# Approximate values from a learned model for real and hypothetical materials (not first-principles results)

## AlP(001)–Mg2Y interface
ML-r2SCAN results
interface energy per unit area: -0.44 J m-2

## Er2ZnSe4 (Fd-3m, #227), Ru interstitial (Ru_i), growth conditions most conducive to defect formation
ML-r2SCAN+rVV10 with HSE06 band edges results
remark: further charges may be stable
formation energy for EF in the middle of the band gap: 1.97 eV

## Mn2Al3Zn14Rh13 (P4/mmm, #123)
ML-r2SCAN results
shear modulus G: 81 GPa

## FeSe2 (Pnnm, #58), substitutional S on the Se site (S_Se)
ML-r2SCAN with HSE06 band edges results
remark: further charges may be stable
(0/+1) charge transition level above the VBM: 0.38 eV

## Zr2Al2Fe7Ag (P4/nmm)
ML-r2SCAN results
bulk elastic modulus: 127 GPa

## NaCuRh2Te4 (R3)
ML-r2SCAN+rVV10 results
formation enthalpy: -0.42 eV per atom

## Pd3P (Pnma, #62)
ML-r2SCAN results
bulk elastic modulus: 169 GPa

## Hf2Pd8Ga (C2/m, #12)
ML-r2SCAN results
plasma frequency: 3.43 eV

## Lu2Ge2O7 (P41212, #92), neutral O monovacancy (V_O), at the O-rich extreme
ML-r2SCAN results
E_f: 3.72 eV

## PH4BeCl3 (P21/c, #14)
ML-r2SCAN+rVV10 results
hole eff. mass: 5.0 mₑ

## Zr6C2ON2 (C2/m), (110) surface
ML-r2SCAN results
E_vac − EF: 3.27 eV

## cubic SiC2N4(100) grown on rhombohedral RbSmS2(10-14)
ML-r2SCAN+rVV10 with HSE06 band edges results
remark: 4f levels left out
ΔEv (SiC2N4 relative to RbSmS2): -1.15 eV

## Ca3Sn13Ru3Pt (P4mm)
ML-r2SCAN results
remark: without LO-TO splitting
top zone-centre optical mode: 233 cm-1

## (012)-oriented Tb3CuO6 surface (P-1, #2), from the bulk band edges
ML-HSE06 results
remark: 4f levels left out
ionization potential: 7.06 eV

## amorphous Be2Al2O5 on 4H-SiC
ML-r2SCAN with hybrid band edges results
remark: a learned potential made the glass; this method failed a lab check
ΔEc (Be2Al2O5 relative to 4H-SiC): 1.45 eV

## Rb3PO4 (C2/c, #15)
ML-r2SCAN results
electronic contribution to the dielectric constant from r2SCAN: 2.41